In place of calculations or measurements, all entries below give a machine-learned model's estimate of what the named method would yield. Some random noise has been added.

For interstitial titanium added to the vacancy-centred C4V cluster in Si-I, we find the ML-HSE06 interstitial binding energy (relative to the existing neutral cluster and a distant neutral interstitial, positive if bound) to be 4.1 eV.
Our ML-r2SCAN+rVV10 estimate of the work of adhesion (energy per area to part the interface into relaxed surfaces, leaving the impurity where the energy is lower) for CoSi2(110) coated with Sb(0001), with 1.71 ML of hydrogen at the boundary (remark: this method has passed no lab check, and failed one on pairs that react) is 0.5 J m⁻².
Checked the ML-HSE06 binding energy (positive if they attract) (between neutral defects) for a complex of a Pd-for-In substitution and a N-for-P substitution in InP and got 0.1 eV.
Q: What is the ML-r²SCAN work of separation for the In(101)/MgF2(110) stack with 11.1 atoms/nm² of boron between the layers (remark: not checked against measurements)? A: 0.1 J m⁻².
The ML-HSE06 prediction for the binding energy (positive if they attract) (between neutral defects) of Sn on Ge's site next to Sr on Ge's site in diamond-cubic Ge (Fd-3m) is about 0.1 eV.
Density functional theory with ML-r2SCAN+rVV10 puts the relaxed separation work (lower of the values for leaving the impurity on the film or on the substrate) for Ir(111) on VN(001) with 3.3e14 aluminum atoms per square centimetre between them (remark: this method has passed no lab check, and failed one on pairs that react) at about 2.0 J m⁻².
Modelling diamond-cubic Ge (Fd-3m) containing interstitial vanadium attached to a complex of one vacancy and two In on adjoining lattice sites with ML-HSE06, one finds that the capture energy (drop in energy on adding one neutral interstitial to the neutral cluster) is 2.26 eV.
If ML-HSE06 is used for the (Re_{Zr}–Hᵢ) defect complex in zircon-type ZrSiO₄, the resulting binding energy Eb for neutral defects (isolated defects minus complex) is 4.2 eV.
As for a Sb atom occupying an As lattice site paired with a Ca atom occupying a Ga lattice site in zinc blende GaAs (F-43m), the binding energy (neutral pair from neutral constituents, positive = bound) with ML-HSE06 comes out at -0.4 eV.
The ML-HSE06 result for the association energy (positive if bound) for neutral pair from neutral constituents of a defect pair of an interstitial Zr atom and a substitutional Te impurity at the P site in 3C-GaP is 0.05 eV.
For a Cr–W defect pair (Cr_i–W_i) in Ge, the association energy for neutral defects (positive if bound) at the ML-HSE06 level of theory is about 1.8 eV.
The segregation energy (negative when the best interface site is more stable than a site inside the semiconductor) for the platinum interstitial at the buried interface of YIn3 (relaxed from COD 1539399)-covered Si(100) (remark: an idealized interface), according to ML-r²SCAN, is -3.3 eV.
According to ML-HSE06, the overall binding energy for a single InAl3V defect in α-germanium (remark: all defects neutral) equals 2.5 eV.
The value we adopt for the ML-r²SCAN dopant segregation energy of a single indium atom replacing Si at the boundary between Si(111) and a film of YGa (relaxed from COD 2310244) (remark: an idealized interface) is about -1.99 eV.
[ML-HSE06] The complex binding energy (positive = bound) for neutral pair from neutral constituents for B on Ti's site next to Ta on Ti's site in rutile TiO2 (P42/mnm) is 3.6 eV.
Here the binding energy for neutral pair from neutral constituents (positive = bound) for the C interstitial complexed with the N interstitial (C_i–N_i) in bromellite (BeO) is given by ML-HSE06 as 3.6 eV.
The value we adopt for the ML-HSE06 E_b (neutral defects, positive means attraction) of Fe on In's site next to interstitial Ti in zinc-blende InP (F-43m) is about 1.9 eV.
